Formula  Method  Remark  Average coordination number Z
amorphous Co30Fe51Mo13W6  ML-DFT-r2SCAN  a learned potential made the glass  12.7
a-S-Sb-Te-Ge (25 at.% Sb, 14 at.% Te and 5 at.% Ge, balance S)  ML-r2SCAN+rVV10  a learned potential made the glass  2.4
Co-Ca-Ga metallic glass (23 at.% Ca and 13 at.% Ga, balance Co)  ML-DFT-r2SCAN  a learned potential made the glass  11.6
a-C:H (38 at.% H, 1.827 g/cm3)  ML-r2SCAN+rVV10  a learned potential made the glass; the potential biases the coordination  3.3
amorphous Fe61Ti26P13  ML-DFT-r2SCAN  a learned potential made the glass  12.3
a-C-Al (19 at.% Al, balance C, 2.896 g/cm3)  ML-r2SCAN+rVV10  a learned potential made the glass; the potential biases the coordination  3.7
amorphous Ge28Se64Te8  ML-r2SCAN+rVV10  a learned potential made the glass  2.6
a-Te-In-Se (21 at.% In and 20 at.% Se, balance Te)  ML-r2SCAN+rVV10  a learned potential made the glass  2.9
amorphous Mo59B41  ML-DFT-r2SCAN  a learned potential made the glass  11.5
a-SiC0.695 (2.505 g/cm3)  ML-r2SCAN+rVV10  a learned potential made the glass; the potential biases the coordination  3.9
a-Te-Ge-Sn (22 at.% Ge and 8 at.% Sn, balance Te)  ML-r2SCAN+rVV10  a learned potential made the glass  2.7
a-Te-Sn-S (34 at.% Sn and 24 at.% S, balance Te)  ML-r2SCAN+rVV10  a learned potential made the glass  2.8
a-Hf-B (42 at.% B, balance Hf)  ML-DFT-r2SCAN  a learned potential made the glass  11.0
amorphous Ge57Si19Se24  ML-r2SCAN+rVV10  a learned potential made the glass  3.5
a-Lu2Ge4Te3Se  ML-r2SCAN+rVV10  a learned potential made the glass  4.2
a-Se-As (9 at.% As, balance Se)  ML-r2SCAN+rVV10  a learned potential made the glass  2.1
a-Te-Sb-Se (25 at.% Sb and 16 at.% Se, balance Te)  ML-r2SCAN+rVV10  a learned potential made the glass  2.5
a-As-Se-In (33 at.% Se and 15 at.% In, balance As)  ML-r2SCAN+rVV10  a learned potential made the glass  3.1
a-S-Se-Zn-As (19 at.% Se, 14 at.% Zn and 4 at.% As, balance S)  ML-r2SCAN+rVV10  a learned potential made the glass  2.5
a-Se-Sn-Si-As (11 at.% Sn, 9 at.% Si and 7 at.% As, balance Se)  ML-r2SCAN+rVV10  a learned potential made the glass  2.5
amorphous Co75B19Ge6  ML-DFT-r2SCAN  a learned potential made the glass  12.1
amorphous Bi26Se47As27  ML-r2SCAN+rVV10  a learned potential made the glass  3.0
Zr-B-W metallic glass (19 at.% B and 5 at.% W, balance Zr)  ML-DFT-r2SCAN  a learned potential made the glass  11.8
a-Te-Ge-As-Sb (16 at.% Ge, 8 at.% As and 4 at.% Sb, balance Te)  ML-r2SCAN+rVV10  a learned potential made the glass  2.5